formula	symmetry	system	method	remark	result
bilayer FeO2	-	-	ML-r²SCAN+rVV10	this method failed a lab check	work of separation 0.42 J/m²
niobium silicon oxide glass (Nb₀.₅₆Si₀.₄₄O₂.₂₈)	-	-	ML-r²SCAN+rVV10	a learned potential made the glass	density 3.3 g/cm³
SrZnIn	Pnma	neutral zinc vacancy, Zn-rich regime	ML-r2SCAN meta-GGA	-	formation energy 0.8 eV
Sr₈GaAl₂	C2/m	-	ML-r2SCAN meta-GGA	-	predicted band gap 0.0 eV
silicon tin gallium oxide glass (Si₀.₅Sn₀.₄₁Ga₀.₀₉O₁.₉₅₅)	-	-	ML-r²SCAN+rVV10	a learned potential made the glass	density 4.1 g/cm³
a-Nb₀.₈Sc₀.₂O₂.₃/InGaSb₂ insulator-semiconductor interface	-	-	ML-r²SCAN with hybrid band edges	a learned potential made the glass; this method failed a lab check	electron barrier 1.6 eV
P4/nmm ZrS(001) on Pnma Ca2GeO4(010)	-	-	ML-r²SCAN+rVV10 with HSE06 band edges	this method failed a lab check	electron barrier 0.7 eV
V₃O₃(PO₄)₂(10-1) slab	C2	-	ML-r2SCAN meta-GGA	-	ionization potential 6.0 eV
Ru₃Ta₇O₂₀	Cmmm	-	ML-r2SCAN meta-GGA	-	plasma frequency 1.3 eV
Pt₂TeGe₃	P-3m1	-	ML-r2SCAN meta-GGA	-	formation energy -0.3 eV per atom
Zn₈O₇S	F-43m	-	ML-HSE06 hybrid DFT	-	predicted band gap 2.3 eV
beta-ZnMoO₄	-	-	ML-r²SCANh	-	electronic permittivity 5.0
Be₁₂GaSn	Pm-3m	-	ML-r2SCAN meta-GGA	-	formation energy 0.2 eV per atom
La₂CeNiO₆	P4/mmm	-	ML-r²SCAN+U	without LO-TO splitting	highest zone-center phonon frequency 653 cm⁻¹
Mg₃Ir₂P₂(101) slab	Cmcm	-	ML-r2SCAN meta-GGA	-	work function 3.8 eV
SrSnO₃/LaGaO₃ heterojunction, pseudomorphic on CaHfO₃(001)	-	-	an ML model of a dielectric-dependent hybrid + SOC	this method failed a lab check	hole barrier from the first layer into the second -0.7 eV